| compound | symmetry | case | method | remark | result |
|---|---|---|---|---|---|
| BaAu4Bi2 | I4/mmm | (001) surface | ML-DFT (r2SCAN) | - | surface energy σ 0.42 J/m² |
| Sn3PtO5(110) | C2/c, No. 15 | - | ML-r2SCAN+rVV10 | - | workfunction 4.68 eV |
| PaAlSrO5 | C2/c, No. 15 | - | ML-hybrid DFT (HSE06) | - | predicted VBM–CBM gap 5.38 eV |
| glassy SiTeSe (atomic ratio Si:Te:Se = 24:62:14) | - | - | ML-hybrid DFT (HSE06) | a learned potential made the glass | predicted E_gap (excl. tail states) 1.72 eV |
| cubic CsHgF3 (100)/cubic lanthanum monotelluride (100) | - | - | ML-r2SCAN+rVV10 | this method failed a lab check | interface separation energy 3.27 J/m² |
| amorphous Si58Ta29Al13 oxynitride with 32% N | - | - | an ML model of a learned potential | - | mass per unit volume 4.30 g/cc |
| indium phosphide/In0.8125Ga0.1875As0.6875P0.3125 heterojunction on a (001) In0.375Al0.625As substrate | - | - | ML-HSE06 + SOC | this method failed a lab check | valence-band edge of InP above that of In0.8125Ga0.1875As0.6875P0.3125 -0.39 eV |
| amorphous W87Fe7Ta6 | - | - | ML-DFT (r2SCAN) | a learned potential made the glass | formation energy E_f 0.38 eV per atom |
| glassy In23.8Al9.9Ga4Si2O60.4 | - | - | ML-r2SCAN+rVV10 | a learned potential made the glass | density (d) 5.68 g/cc |
| TaZn2Ti2 | Cmcm, No. 63 | - | ML-DFT (r2SCAN) | - | plasma frequency 3.44 eV |
| amorphous Si41Al30Sc20Y9 oxynitride with 26% N | - | - | an ML model of a learned potential | - | mass per unit volume 3.22 g/cc |
| amorphous La0.8Zr0.2O1.16N0.29 on GaN | - | - | ML-r2SCAN with hybrid band edges | a learned potential made the glass; this method failed a lab check | conduction-edge offset (barrier for electrons) 1.14 eV |